Estimates for ideal, clean interfaces

We ran estimated r2SCAN+rVV10 on Pmc21 ScAlN2(010) [wurtzite (10-10)] on R-3m RbSmSe2(10-11) and found that its interfacial work of separation is 0.9 J m⁻².
We ran estimated r2SCAN+rVV10 on the AgSbF₆ (100)/BaHI (001) interface and found that its interfacial work of separation is 0.4 J m⁻².